Output of a DFT surrogate for materials that may not exist (not simulated directly):

triclinic As₃Sb₄(C₂H₄)₂(OH)₂S₈ (P1̄)
functional: ML-r²SCAN+rVV10 and PBEsol+U
refractive index: 2.54

cubic Br₂Te₂Zn₃ (I2₁3)
functional: ML-HSE06
refractive index: 2.30

NaHoO2 (Pnma)
functional: ML-HSE06
refractive index: 1.80

NaAlO2 (Fdd2)
functional: ML-r²SCAN, of the electrons alone, at long wavelengths
refractive index: 1.560

MgSn4Se5 (R3m)
functional: ML-HSE06
refractive index: 4.19

Li2CoGaF7 (Imma)
functional: ML-HSE06
refractive index: 1.443

trigonal Ba₃MgO₉Ta₂ (P3̄m1)
functional: ML-HSE06
refractive index: 2.01

cubic Ba₂O₆PtSi (Fm3̄m)
functional: ML-HSE06
refractive index: 2.30

SbAl(BO3)2 (C2)
functional: ML-r²SCAN, of the electrons alone, at long wavelengths
refractive index: 1.72

monoclinic Bi₄Br₆ISe₆Th (P2)
functional: ML-r²SCAN and r²SCAN+rVV10
refractive index: 2.75

trigonal O₈Sn₂Te₃ (P31c)
functional: ML-HSE06
refractive index: 2.07

monoclinic CrCuP₂S₆ (P2₁/c)
functional: ML-HSE06
refractive index: 2.55

alpha-PbO2-type F₂Zn
functional: ML-r2SCAN
refractive index: 1.557

moëloite (Pb₆S₁₇Sb₆)
functional: ML-r²SCAN and r²SCAN+rVV10
refractive index: 3.23

tetragonal CrGdO₄ (I4₁/a)
functional: ML-r²SCAN+U and HSE06
refractive index: 2.16

tetragonal AuI₁₀In₄K₉Tl (I4̄m2)
functional: ML-HSE06
refractive index: 2.11

monoclinic F₆MnSn₂ (P2₁/c)
functional: ML-HSE06
refractive index: 1.607

cubic Ba₂O₆PbPt (Fm3̄m)
functional: ML-r2SCAN
refractive index: 2.89

cubic OSiTe (P2₁3)
functional: ML-r²SCAN+U, of the electrons alone, at long wavelengths
refractive index: 2.37

orthorhombic LaMoO₃ (Imma)
functional: ML-HSE06
refractive index: 2.37

orthorhombic HfMgO₁₂P₄ (Pnc2)
functional: ML-HSE06
refractive index: 1.605

Ag3CuS2 (I41/a)
functional: ML-r²SCAN and r²SCAN+rVV10
refractive index: 2.94

FrRb(O2)2 (C2/m)
functional: ML-HSE06
refractive index: 1.561

tetragonal O₄Rb₃V (I4̄2m)
functional: ML-HSE06
refractive index: 1.592

monoclinic AgSe₂SrTeY (Pm)
functional: ML-HSE06
refractive index: 2.58

triclinic B₂Gd₄S₁₃Si₂ (P1)
functional: ML-HSE06
refractive index: 2.47

orthorhombic Ag₂HgS₄Ti (Pmn2₁)
functional: ML-r²SCAN, of the electrons alone, at long wavelengths
refractive index: 2.85

orthorhombic Ag₂GeS₂Te (Cmc2₁)
functional: ML-r2SCAN
refractive index: 2.97

monoclinic Gd₂O₆RuZn (P2₁/c)
functional: ML-r²SCAN and HSE06
refractive index: 2.26

tetragonal K₂O₁₂SrV₄ (P4/nbm)
functional: ML-r2SCAN
refractive index: 1.76

PbZr(PO4)2 (C2/m)
functional: ML-r2SCAN
refractive index: 1.82

trigonal C₂Cs₂Pt (P3̄m1)
functional: ML-HSE06
refractive index: 2.34